These calculated values have been blurred a little, so none is exact

With approximate HSE06, we obtain for the Ge_Zr-N_O complex in monoclinic ZrO2 a ε(+1/-1) referenced to the valence band edge of 2.11 eV.

Calculations on a V_Al vacancy beside a Zn_Al substitution in 2H-AlN with approximate HSE06 (remark: Zn_Al–v_Al can rearrange into a lower defect) yield a (0/-1) level measured from the valence band maximum of 1.24 eV.

With approximate HSE06, we obtain for the C-on-N substitution as a nearest neighbour of Cd substituting for Ga in wurtzite GaN an energy of the -1/-2 transition above the valence band top of 2.06 eV.

With approximate HSE06, we obtain for the La_Zr-Ta_Hf complex in HfZrO4 (Pc) (an ordered alloy) a transition level above valence band (+1/0) of 0.73 eV.